According to ML-DFT-r2SCAN, Pt3B4 (space group No. 71) has an average linear thermal expansivity at T = 300 K of 6.9 ×10⁻⁶ K⁻¹.
At the ML-r2SCAN on a learned potential's paths level, Cu vacancy (V_Cu) diffusion in YMg4Cu (space group No. 65) (path: the easiest) shows a diffusion barrier of 1.07 eV.
According to ML-HSE06 with spin–orbit coupling, Hg0.6875Zn0.1875Cd0.125S0.0625Te0.9375/MgTe on a (001) CdTe substrate (remark: this method failed a lab check) has a conduction band lineup (second layer measured from the first layer) of 1.72 eV.
At the ML-DFT-r2SCAN level, NbMnGaB2 (space group No. 38) shows a modulus of elasticity in shear of 132 GPa.
According to ML-r2SCAN+rVV10, amorphous Si33Zr27Al27B13 oxide (remark: a learned potential made the glass) has a mass density (ρ) of 3.31 g/cm^3.
According to ML-r2SCAN+rVV10, 1L ZrS2 on a Ta(110) electrode has a work of separation without relaxation of 3.12 J/m².
According to ML-r2SCAN+rVV10, VNi3P3 (space group Pnma) has an enthalpy of formation of -0.59 eV atom⁻¹.
At the ML-DFT-HSE06 level, Ga4GeSiTe2 (space group P3m1) shows an estimated band gap of 0.76 eV.
According to an ML model of the study of a defect (r2SCAN, against HSE06's band edges), an interstitial Ir atom (Ir_i) in La2Si2O7 (space group No. 14) (remark: further charges may be stable) has an E_f(defect) at EF = (EV + EC)/2 for the most favorable chemical potentials of 3.87 eV.
At the ML-r2SCAN, from the Fermi surface level, Pd2Ni3Si (space group No. 194) shows a ⟨ωp⟩ of 4.10 eV.
According to ML-RPBE, the (100) surface of TcFe2Ni (space group No. 63) has a RPBE ΔE_ads(*S) of -2.31 eV.
According to ML-HSE06 with spin–orbit coupling, AlAs1−xSbx (x = 0.4375)/In0.3125Al0.6875As0.8125Sb0.1875 on a (001) GaAs substrate (remark: this method failed a lab check) has a conduction band lineup (second layer measured from the first layer) of 0.10 eV.
According to ML-r2SCAN+rVV10, the (30-1) surface of MgMnGa4Se8 (space group No. 5) has a specific surface energy of 0.65 J/m².
According to ML-r2SCAN+rVV10, monolayer arsenene on TiSe2 has a work of separation without relaxation of 0.27 J/m².
According to ML-DFT-r2SCAN, Zn deposited on CdZnTe2(001) has an interfacial energy σ of 0.57 J/m².
At the ML-r2SCAN+rVV10 with HSE06 band edges level, an In-site vacancy (V_In) in HgIn4P4Se (space group No. 160) (optimal growth conditions for forming the defect) (remark: further charges may be stable) shows an energy of defect formation with the Fermi level at the gap centre of 2.79 eV.
According to ML-DFT-r2SCAN, Ti4Si5O18 (space group No. 162) has an optical dielectric constant calculated with r2SCAN of 3.99.
According to ML-r2SCAN with HSE06 band edges, V on Ta's site in Ta2O5 (space group Cm) (in the growth that favours it most) (remark: further charges may be stable) has an energy of defect formation with the Fermi level at the gap centre of 1.24 eV.
At the ML-r2SCAN+rVV10 level, amorphous Pt55In45 oxide (remark: a learned potential made the glass) shows a mass density (ρ) of 7.56 g/cm^3.
According to ML-HSE06 with spin–orbit coupling, GaSb/InxAl1−xSb (x = 0.0625) on a (001) GaAs substrate (remark: this method failed a lab check) has a conduction band lineup (second layer measured from the first layer) of -0.26 eV.
At the ML-r2SCAN+rVV10 level, Mg(0001) in contact with B-terminated HfB2(0001) (remark: this method failed a lab check) shows a separation work of 3.74 J/m².
At the ML-DFT-r2SCAN level, La3Be/amorphous ZrO2 (remark: a learned potential made the glass) shows an ideal work of separation with unrelaxed surfaces of 3.79 J/m².
At the ML-DFT-r2SCAN level, NaLaW2O8 (space group No. 12) shows an optical dielectric constant calculated with r2SCAN of 3.90.
According to ML-DFT-r2SCAN, Li3GdP2 (space group P-3m1) has an estimated band gap of 0.56 eV.